| Formula | Space group | Case | Functional | Remark | Result |
|---|---|---|---|---|---|
| Y2BiScS6 | Ibca, #73 | - | ML-r²SCAN | without LO-TO splitting | highest optical phonon frequency at Γ 332 cm^-1 |
| orthorhombic dicalcium stannide | - | Li_Ca, in the growth that favours it most | ML-r2SCAN with HSE06 band edges | further charges may be stable | formation energy for EF in the middle of the band gap 0.03 eV |
| KAl3ZnGa5P9 | P4/n, #85 | - | ML-HSE06 | - | estimated Eg 1.63 eV |
| film of Hf2Au on β-Ga2O3(100) | - | - | ML-r²SCAN | - | interfacial energy -3.73 J m-2 |
| amorphous Hf27.7Sc11.3O37.8N23.1 | - | - | ML-r2SCAN+rVV10 | a learned potential made the glass | ρ 8.37 g cm⁻³ |
| junction between In0.125Al0.8125Ga0.0625As0.0625P0.9375 and GaAs, pseudomorphic on In0.5625Al0.4375P(001) | - | - | ML-HSE06 with spin–orbit coupling | this method failed a lab check | valence-band offset (first layer minus the second layer) -0.77 eV |
| film of RhGa on AlGaN2(10-10) | - | - | ML-r2SCAN with HSE06 band edges | this method failed a lab check | ΦBn 1.97 eV |
| Ba3Sr6Ca2LaNi20 | P4/mmm, #123 | - | ML-r²SCAN | - | ρ(300 K) 36.6 μΩ cm |
| Hf on AlGaAs2(001) | - | - | ML-r²SCAN | - | interfacial energy -0.41 J m-2 |
| fluorite ThO2(110) grown on tetragonal AlInAs2(001) [zincblende (100)] | - | - | ML-r2SCAN+rVV10 with HSE06 band edges | - | valence-band offset (film minus the substrate) -3.07 eV |
| amorphous Al2O3 with a W3Ca overlayer | - | - | ML-r²SCAN | a learned potential made the glass | unrelaxed work of separation 2.23 J m-2 |
| Ca2Ti14Cr2TcC18 (10-1) | C2/m, #12 | - | ML-PBEsol | - | surface formation energy 1.54 J m-2 |
| BaCaHf2Zr2O10 | Pnma, #62 | Nb_Zr | ML-r2SCAN with HSE06 band edges | further charges may be stable | (+/0) donor level above the valence band 4.11 eV |
| amorphous ZrO2 with an Ir3Ni overlayer | - | - | ML-r²SCAN | a learned potential made the glass; this method failed a lab check | WF_eff 4.76 eV |
| CsKCu2TeS | Pmmn, #59 | - | ML-r²SCAN | - | high-frequency dielectric constant ε∞ (r2SCAN) 4.47 |
| Li5NBr2 (105) | Immm, #71 | - | ML-r²SCAN | - | surface formation energy 0.37 J m-2 |